Calculated results with some random noise added

According to approximate HSE06, a complex of Zr substituting for Al and Si substituting for Al at nearest-neighbour separation in wurtzite AlN in P63mc (remark: the host may rearrange around Si_Al–Zr_Al(-2)) has a binding energy (positive if they attract) (Fermi level at the conduction band's bottom) of 1.43 eV.

According to approximate HSE06, the first-neighbour pair formed by Ga at a site normally held by Cd and In substituting for Cd in zinc-blende CdTe in F-43m has a binding energy of the +2 complex of -0.37 eV.